Estimated by a model fitted to DFT

A defect pair of an interstitial O atom and an interstitial Cr atom in Si-I was studied in ML-estimated HSE06, where its binding energy (Cr$_{\mathrm{i}}^{•}$ + O$_{\mathrm{i}}^{×}$ → (Cr$_{\mathrm{i}}$-O$_{\mathrm{i}}$)$^{•}$, positive if bound) equals 0.53 eV.
A defect pair of an interstitial H atom and an interstitial Cl atom in corundum (Al$_{2}$O$_{3}$) was studied in surrogate HSE06, where its binding energy (E$_{F}$ = E$_{v}$ + E$_{g}$/2, positive if bound) equals 1.24 eV.
A defect pair of an O self-interstitial and a substitutional Lu impurity at the In site in cubic In$_{2}$O$_{3}$ was studied in ML-estimated HSE06, where its binding energy (Lu$_{\mathrm{In}}^{×}$ + O$_{\mathrm{i}}$′′ → (Lu$_{\mathrm{In}}$-O$_{\mathrm{i}}$)′′, positive if bound) equals 0.47 eV.
Within ML-r2SCAN, Y migration by the interstitial mechanism in Cu2O (Pn-3m) (cuprite, charge +3) is found to have a migration barrier of 0.66 eV.
Within ML-HSE06, a defect pair of an interstitial Mn atom and a substitutional O impurity at the C site in 4H-SiC (remark: shallow levels aren't counted) is found to have a (+3/+2) triple donor level above the valence band of 0.54 eV.
A defect pair of an interstitial K atom and a substitutional Sn impurity at the Ga site in wurtzite GaN (P6$_{3}$mc) was studied in surrogate HSE06 (remark: shallow levels aren't counted), where its (+2/0) transition level above the valence band equals 3.09 eV.
F on Se's site next to Se on Zn's site in zinc-blende ZnSe (F-43m) was studied in ML-predicted HSE06 (remark: shallow levels aren't counted), where its (+1/0) donor level above the valence band equals 1.46 eV.
A defect pair of an interstitial Be atom and a substitutional Lu impurity at the Mg site in rock-salt MgO was studied in ML-estimated HSE06, where its binding energy (p-type limit, E$_{F}$ = E$_{v}$, positive if bound) equals -0.98 eV.
Within surrogate HSE06, N on C's site next to interstitial N in C (Fd-3m) is found to have a binding energy (N$_{\mathrm{C}}^{×}$ + N$_{\mathrm{i}}$′ → (N$_{\mathrm{C}}$-N$_{\mathrm{i}}$)′, positive if bound) of 2.66 eV.
A defect pair of an interstitial N atom and a substitutional Te impurity at the As site in zinc-blende GaAs was studied in surrogate HSE06, where its binding energy (Te$_{\mathrm{As}}^{•}$ + N$_{\mathrm{i}}^{×}$ → (Te$_{\mathrm{As}}$-N$_{\mathrm{i}}$)$^{•}$, positive if bound) equals 0.05 eV.
A defect pair of an interstitial F atom and a substitutional B impurity at the Ga site in zinc-blende GaP was studied in estimated HSE06 (remark: shallow levels aren't counted), where its (0/-1) acceptor level above the valence band equals 0.61 eV.
A defect pair of a substitutional Cu impurity at the Ga site and a substitutional Be impurity at the Ga site in GaSb-I was studied in surrogate HSE06 (remark: shallow levels aren't counted), where its (0/-1) acceptor level above the valence band equals 0.09 eV.
A defect pair of an O self-interstitial and a substitutional Ca impurity at the Si site in low quartz (SiO$_{2}$) was studied in ML-estimated HSE06, where its binding energy (Ca$_{\mathrm{Si}}$′ + O$_{\mathrm{i}}^{×}$ → (Ca$_{\mathrm{Si}}$-O$_{\mathrm{i}}$)′, positive if bound) equals 2.21 eV.
Within estimated HSE06, a defect pair of a substitutional Mn impurity at the La site and a substitutional Cd impurity at the Al site in rhombohedral LaAlO$_{3}$ is found to have a binding energy (neutral defects, positive if bound) of 1.16 eV.
A defect pair of a substitutional La impurity at the Y site and a substitutional F impurity at the O site in C-type Y$_{2}$O$_{3}$ was studied in ML-predicted HSE06 (remark: shallow levels aren't counted), where its (+1/0) donor level above the valence band equals 5.03 eV.
Within estimated HSE06, a defect pair of an interstitial F atom and a substitutional Al impurity at the B site in hexagonal BN (remark: shallow levels aren't counted) is found to have a (+1/-1) transition level above the valence band of 1.22 eV.
Within ML-estimated r2SCAN, vacancy-assisted diffusion of substitutional Ti on Zn sites in wurtzite ZnO (P6$_{3}$mc) (neutral) is found to have a migration barrier of 1.46 eV.
Within estimated HSE06, a defect pair of a substitutional P impurity at the O site and a substitutional La impurity at the Zr site in ordered Hf$_{0.5}$Zr$_{0.5}$O$_{2}$ (Pc) (alloy with ordered site occupancy) (remark: shallow levels aren't counted) is found to have a (+6/+4) transition level above the valence band of 1.57 eV.
Vanadium interstitial migration in anatase TiO$_{2}$ (I4$_{1}$/amd) (+2 charge state) was studied in estimated HSE06, where its migration barrier equals 1.28 eV.
Cu on Hf's site next to interstitial Li in HfO2 (Pca21) was studied in estimated HSE06, where its binding energy (Cu$_{\mathrm{Hf}}^{×}$ + Li$_{\mathrm{i}}^{•}$ → (Cu$_{\mathrm{Hf}}$-Li$_{\mathrm{i}}$)$^{•}$, positive if bound) equals 0.87 eV.
Within ML-estimated HSE06, a defect pair of a substitutional Ca impurity at the Ga site and a substitutional As impurity at the Ga site in monoclinic Ga$_{2}$O$_{3}$ (remark: shallow levels aren't counted) is found to have a (+2/+1) double donor level above the valence band of 0.24 eV.
Within surrogate HSE06, Cu on Al's site next to a vacancy of Al in zinc-blende AlAs (F-43m) (remark: shallow levels aren't counted) is found to have a (+1/0) donor level above the valence band of 0.11 eV.
Ta migration by the interstitial mechanism in Ge (Fd-3m) (diamond-cubic, charge +1) was studied in estimated r2SCAN, where its migration barrier equals 1.39 eV.
Vacancy-assisted diffusion of substitutional P on N sites in rock-salt ZrN (Fm-3m) was studied in ML-predicted r2SCAN, where its migration barrier equals 4.06 eV.
O on N's site next to a vacancy of O in Si2N2O (Cmc21) was studied in surrogate HSE06 (remark: shallow levels aren't counted), where its (-2/-3) triple acceptor level above the valence band equals 6.33 eV.
A defect pair of an O self-interstitial and a substitutional Ca impurity at the Zr site in monoclinic ZrO$_{2}$ was studied in estimated HSE06, where its binding energy (Ca$_{\mathrm{Zr}}$′′ + O$_{\mathrm{i}}^{×}$ → (Ca$_{\mathrm{Zr}}$-O$_{\mathrm{i}}$)′′, positive if bound) equals 0.5 eV.
Within ML-predicted r2SCAN, Mo migration by the interstitial mechanism in SnO (P4/nmm) (tetragonal, charge +2) is found to have a migration barrier of 0.89 eV.
Within ML-HSE06, a defect pair of an interstitial Na atom and a substitutional Ca impurity at the Al site in w-AlN is found to have a binding energy (Ca$_{\mathrm{Al}}^{×}$ + Na$_{\mathrm{i}}^{•}$ → (Ca$_{\mathrm{Al}}$-Na$_{\mathrm{i}}$)$^{•}$, positive if bound) of 0.41 eV.
P migration by the interstitial mechanism in GeO2 (P42/mnm) (rutile, charge -1) was studied in ML-HSE06, where its migration barrier equals 1.44 eV.
A defect pair of an interstitial vanadium atom and a substitutional Zr impurity at the Sc site in bixbyite Sc$_{2}$O$_{3}$ was studied in ML-HSE06, where its binding energy (E$_{F}$ = E$_{v}$ + E$_{g}$/2, positive if bound) equals -0.47 eV.
Within ML-predicted HSE06, a defect pair of an interstitial Cu atom and a substitutional K impurity at the W site in 2H-WSe$_{2}$ (remark: shallow levels aren't counted) is found to have a (-1/-2) double acceptor level above the valence band of 0.75 eV.
Within ML-predicted r2SCAN, Au interstitial migration in wurtzite BeO (P6$_{3}$mc) (+1 charge state) is found to have a migration barrier of 0.77 eV.